Estimated by a model fitted to DFT

{"formula": "I4/mmm In (001) with a P63/mmc Tl (10-11) overlayer", "xc": "ML-r²SCAN+rVV10", "work of separation [J m⁻²]": 0.9}
{"formula": "I41md NbP (001) with a Fm-3m Ag (111) overlayer", "xc": "ML-r²SCAN+rVV10", "work of separation [J m⁻²]": 2.9}
{"formula": "R-3m CaUO4 (01-12) with a P6/mmm LaGa2 (0001) overlayer", "xc": "ML-r²SCAN+rVV10", "remark": "this method failed a lab check: work of separation", "work of separation [J m⁻²]": 2.6}
{"formula": "P63/mmc MoTe2(0001) on P63mc GaN(10-10)", "xc": "ML-r²SCAN+rVV10", "work of separation [J m⁻²]": 0.5}
{"formula": "R-3 ZnPtF6 (01-12) with a Fm-3m ScB12 (110) overlayer", "xc": "ML-r²SCAN+rVV10", "remark": "this method failed a lab check: work of separation", "work of separation [J m⁻²]": 1.9}
{"formula": "Nb (110) on a TiSi (001) substrate", "xc": "ML-r²SCAN+rVV10", "remark": "this method has passed no lab check, and failed one on pairs that react", "work of separation [J m⁻²]": 3.7}
{"formula": "Fm-3m ZrO2 (110) with a F-43m CuCl (100) overlayer", "xc": "ML-r²SCAN+rVV10", "work of separation [J m⁻²]": 0.9}
{"formula": "Sc(0001) on MoSi2(001) (molybdenum disilicide structure)", "xc": "ML-r²SCAN+rVV10", "remark": "this method has passed no lab check, and failed one on pairs that react", "work of separation [J m⁻²]": 3.9}
{"formula": "Fm-3m Ni (110) with a P-3m1 PtTe2 (0001) overlayer", "xc": "ML-r²SCAN+rVV10", "work of separation [J m⁻²]": 2.4}
{"formula": "Fd-3m LaPt2 (111) with a Pm-3m SrHg (100) overlayer", "xc": "ML-r²SCAN+rVV10", "work of separation [J m⁻²]": 2}
{"formula": "Pnma Cr3C2(001) on P-4m2 CdZnTe2(001) [zincblende (100)]", "xc": "ML-r²SCAN+rVV10", "remark": "this method failed a lab check: work of separation", "work of separation [J m⁻²]": 1.7}
{"formula": "R-3c TeO3 (0001) with a P63/mmc Nb2AlC (0001) overlayer", "xc": "ML-r²SCAN+rVV10", "remark": "this method failed a lab check: work of separation", "work of separation [J m⁻²]": 7}
{"formula": "Fm-3m ScS (100) with a Pm-3m YbIn (100) overlayer", "xc": "ML-r²SCAN+rVV10", "work of separation [J m⁻²]": 1.4}
{"formula": "R-3m KPrO2 (0001) with a Pmmn Cu3Sn (021) overlayer", "xc": "ML-r²SCAN+rVV10", "remark": "this method failed a lab check: work of separation", "work of separation [J m⁻²]": 0.5}
{"formula": "I4/mmm NbPd3(101) on Im-3m Fe(111)", "xc": "ML-r²SCAN+rVV10", "work of separation [J m⁻²]": 5.3}
{"formula": "Pnnm RuAs2 (001) with a Fm-3m YH2 (110) overlayer", "xc": "ML-r²SCAN+rVV10", "remark": "this method failed a lab check: work of separation", "work of separation [J m⁻²]": 2.7}